| compound | space group | method | absorptive part of the interband relative permittivity at 1 eV |
|---|---|---|---|
| tetragonal Cu<sub>3</sub>Na<sub>2</sub>Sb<sub>3</sub>Se<sub>8</sub> | P4/mmm, no. 123 | ML-r²SCAN | 9.9 |